According to ML-r²SCAN, the (211) CaCu surface in No. 62 has an E_vac − EF of 2.94 eV.

At the ML-r²SCAN level, a dilute Ru solute in Au in Fm-3m shows a ΔH_sol (elemental solute reference) of 1.41 eV.

At the ML-HSE06 level, Sc₇Au₂S₂ in No. 44 shows a predicted E_gap of 0.00 eV.

At the ML-r2SCAN+rVV10 level, ML antimonene contacted by Ir(100) shows an unrelaxed work of separation W_sep of 2.55 J/m2.

At the ML-r²SCAN level, the (111) TaNi₂Sn₅Mo₄Se₃ surface in No. 140 shows an E_vac − EF of 4.52 eV.

According to ML-r2SCAN+rVV10, Ba₅Ag₂P₂Se in No. 12 has a predicted E_gap of 0.63 eV.

According to ML-r2SCAN with HSE06's shift, amorphous La₀.₇₅Sr₀.₁₈Y₀.₀₇Ox (remark: a learned potential made the glass; this method failed a lab check) has a predicted band gap energy by the Tauc method of 4.72 eV.

According to ML-r²SCAN, CsMn₂(TaO₄)₃ in No. 187 has a high-frequency dielectric constant ε∞ of 5.63.